Neural-network predictions (not simulated directly):

As3Cu6Nb8O25(031) surface (Pnnm) by ML-r²SCAN → H adsorption energy (r2SCAN) -0.73 eV
NaNbO3/CaSnO3 interface on SrSnO3(001) by an ML model of a dielectric-dependent hybrid + spin-orbit coupling (remark: this method failed a lab check) → conduction band offset ΔEc (positive if lower in NaNbO3) 0.68 eV
lanthanum aluminium oxide (R-3c), Mg substituting for La (Mg_{La}), in the growth limit that most favours this defect by ML-r²SCAN with HSE06 band edges (remark: further charges may be stable) → formation energy with the Fermi level at midgap 1.23 eV
Ni3Ge deposited on 4H-SiC(000-1) by ML-r²SCAN → interfacial energy 1.22 J/m2
amorphous As33Ga4S55Se8 by ML-r²SCAN+D3 (remark: a learned potential made the glass) → estimated band gap (tail states excluded) 1.90 eV
Y7O6F9 (C2), (20-3) surface by ML-r²SCAN+rVV10 → IP 6.45 eV
CaSe4SiSr (P21/m) by ML-r²SCAN+rVV10 → hole effective mass mh* 0.72 m0
Ca2Ag6In (P-3m1), (10-13) surface by ML-r²SCAN → surface formation energy 0.81 J/m2
O5SrTi2 (C2/m) by ML-r²SCAN → hole effective mass mh* 3.3 m0
NVZnZr2 (P4/mmm) by ML-r²SCAN → estimated band-gap energy 0.00 eV
Ca8Al4SiGe3O22 (P3m1), N on O's site by ML-r²SCAN with HSE06 band edges (remark: further charges may be stable) → ε(0/1-) − Ev 1.70 eV
amorphous Ge–Sb–S (37 at.% Ge, 41 at.% Sb and 22 at.% S) by ML-r²SCAN+rVV10 (remark: a learned potential made the glass) → dens. 5.10 g/cm³
Au6Ca2Sb(2-1-11) surface (P-3) by an ML model of the study of adsorption in HSE06+D4 (starting from r²SCAN's structures) → adsorption energy ΔE_H calculated with HSE06+D4 -0.14 eV
amorphous In–Te–S (22 at.% In, 7 at.% Te and 71 at.% S) by ML-r²SCAN (remark: a learned potential made the glass) → static k value 13.9
SrIrO3 (P63/mmc) by ML-r²SCAN → bare plasma frequency ωpl 2.11 eV
HfGe2 deposited on F-terminated diamond(001) by ML-r²SCAN → interfacial energy -2.76 J/m2
MnNi3O16P4 (Pm) by ML-r²SCAN+U → estimated band-gap energy 0.10 eV
Cu2In2S5Zn (Cm), 300 K by ML-r²SCAN → kL (no isotope scattering) 8.1 W/m·K
C4H6CdO6(1-10) surface (P-1), from the bulk band edges by ML-HSE06 → IP 7.32 eV
InBi deposited on CdTe(001) by ML-r²SCAN → interfacial energy 0.21 J/m2
LuS2 (Cmce) by ML-r²SCAN+rVV10 → average electron effective mass 0.48 m0
LaSbSrTe (R3m), O substituting for Sb (O_{Sb}) by ML-r²SCAN+rVV10 with HSE06 band edges (remark: further charges may be stable) → ε(1+/0) − Ev 0.86 eV
BO3RbSn (P213) by ML-r²SCAN → hole effective mass mh* 3.6 m0
Al3Fe16LiTi4 (P-43m) by ML-r²SCAN → bulk modulus K 135 GPa